Rough figures, taken from calculations and perturbed at random.

The value we adopt for the approximate r2SCAN+rVV10 with HSE06 band edges CBO (Cu3TaSe4 relative to Pb2ZrTiO6) of Cu3TaSe4(100) grown on Pb2ZrTiO6(110) [perovskite (100)] is -1.3 eV.
The approximate r²SCAN data give the [0 1 0] migration barrier for sodium diffusing interstitially in Al2O3 (C2/m, θ-phase, q = +1) as 0.2 eV.
For Al0.875Ga0.125As0.3125Sb0.6875/GaAs0.5625Sb0.4375 on InP(001), the approximate HSE06+SOC CBO (GaAs0.5625Sb0.4375 relative to Al0.875Ga0.125As0.3125Sb0.6875) is about -0.21 eV.
Note on the CdTe(001)/Ir interface (remark: this method failed a lab check: a barrier's change between two contacts on one III–V crystal; this method failed a lab check: a barrier's change between two nitrides or other such compounds on Si or Ge): p-type barrier height with approximate r2SCAN with HSE06 band edges is about 0.80 eV.
Using approximate HSE06, we find that the trap depth Ec − Et (+3/+4) for a silicon atom occupying a hafnium lattice site paired with a carbon atom occupying an oxygen lattice site (Si_Hf–C_O) in m-HfO2 is 2.89 eV.
According to approximate r²SCAN, the relative energy of the most stable configuration found at 3.61 Å separation (q = +2, closest pair set to zero) for a phosphorus atom occupying a silicon lattice site paired with a nitrogen atom occupying a carbon lattice site (P_Si–N_C) in 3C-SiC equals -0.7 eV.
What does approximate HSE06 give for the complex binding energy (positive if bound) for Fermi level in the middle of the gap of a substitutional gold dopant paired with a substitutional aluminum dopant (Au_Si–Al_Si) in Si? about 0.90 eV.
Within approximate r2SCAN+rVV10 with HSE06 band edges, the CBO (AlP relative to Gd3BiO3) for F-43m AlP(100) on C2/m Gd3BiO3(100) (remark: 4f levels left out) comes to about -0.07 eV.
Going by approximate r2SCAN (Ansatz, on VASP's structure, k points: 4), the ΔSBH for electrons for the Sb impurity occupying Si site 13 in the amorphous Ti0.33Si0.67 contact film on Si (sample 4, neighbouring atoms: 5 Ti and 4 Si) should be 0.00 eV.
With exchange and correlation described by approximate PBE0, the trap level Et − Ev (+1/+2) for O vacancy in rutile SnO2 (P42/mnm) is 2.8 eV.
Within the approximate r²SCAN approximation, the [0 0 1] migration barrier for manganese diffusing interstitially in HfSiO4 (I41/amd, zircon-type, q = 0, unpaired electrons: 3) takes the value 0.15 eV.
For reference, the approximate r²SCAN (0 0 1) in-plane migration barrier for iron diffusing interstitially in SnO (P4/nmm, tetragonal, q = +1, unpaired electrons: 3) is 1.0 eV.
The entry for lanthanum-vacancy-assisted migration of lanthanum-site scandium in La2O3 (P-3m1, hexagonal, q = -3) records the approximate r²SCAN upper limit of the migration energy for three-dimensional diffusion as about 1.83 eV.
For a system consisting of silicon contacted by amorphous Pt0.50Si0.50 (sample 1) with In in place of Si at site 4 of plane 4 (4 neighboring Si atoms), the approximate r2SCAN (VASP, relaxed, spin orbit: False) ΔSBH for electrons is about 0.23 eV.
The approximate HSE06+SOC number for the VBO (ZnO relative to Mg0.3125Cd0.0625Zn0.625O) of a ZnO/Mg0.3125Cd0.0625Zn0.625O heterostructure, strained to ZnO (0001) (remark: this method failed a lab check: barrier for holes) is about 0.10 eV.
As for a lanthanum atom occupying a zirconium lattice site paired with a lanthanum atom occupying a zirconium lattice site (La_Zr–La_Zr) in ZrSiO4 (I41/amd), the metastable trap depth Ec − Et (+1/+2) with approximate HSE06 comes out at 6.35 eV.
In the case of the TiW(100) [bcc (100)]/YPd3(100) interface, the work per unit area to separate the interface into two free surfaces from approximate r2SCAN+rVV10 is 4.57 J m-2.
With exchange and correlation described by approximate HSE06, the complex binding energy (positive if bound) for Fermi level in the middle of the gap for a native gallium interstitial paired with a carbon atom occupying an oxygen lattice site (Ga_i–C_O) in beta-Ga2O3 (C2/m) is about 0.0 eV.
